Estimates, from a fitted model

Columns: ML-estimated atomic volume [Å³]; ML-estimated thermal conductivity [W/(m K)]; ML-estimated Debye temperature [K]
Ce2O2CNa2 is 17.40, 2.2, 332
Nd4SiBr6 (Pbam, #55) is 32.0, 0.72, 186
OsPr2KO6 is 14.45, 2.1, 341
Hg2Cu2SeF6 is 14.90, 0.68, 195
LiSrRb6BO6 is 20.0, 0.75, 227
CuIn3La is 23.6, 32, 240
AuGa2Sr is 22.1, 20, 244
SbAu3S4F5.9Cl0.1 is 19.73, 0.8, 145
Cu3BaH6Cl2O6 is 11.90, 2.0, 314
EuS2Br4NO8 is 20.0, 1.5, 172
Cs2Li2DyVSe6 is 28.9, 0.61, 165
Zn5Cu8C4Te16N8 (P4_2/mmc, #131) is 22.7, 2.0, 191
Nb4Sr11N24 is 15.97, 2.5, 351
TiTa2Ag2O8 is 12.38, 1.1, 342
F6GeKRb is 15.63, 1.8, 240
CsB0.96C2P0.04F8 is 15.97, 1.1, 165
K3Nb3C2O13 is 13.86, 1.7, 414
Te3Pb3SO12 is 15.81, 0.9, 213
Nb7Mn3B8 is 11.13, 32, 700
Cs2Hf3OCl12 is 28.5, 0.66, 147
Cr3TiCu2O8 is 10.27, 3.7, 531
SrSmAgS3 is 23.5, 1.1, 263
Ba2CaPd3Se6 is 25.8, 1.0, 197
Nb14Sr4F23 is 14.60, 2.2, 346
InY2Se5 is 25.2, 1.1, 236
ScMnBa2O6 is 13.38, 3.9, 497
V2Co10Dy is 12.47, 16, 393
Hf3Eu6Ca8As4S14 is 24.3, 1.5, 271
ZnSr (Pm-3m, #221) is 31.2, 32, 207
Co29Ce3Ga4B10 is 10.84, 6.8, 447
Ba2Cu0.3Ni0.7B2O6 is 13.10, 2.6, 361
Gd0.96Sb0.04Lu3S6 is 22.6, 1.5, 268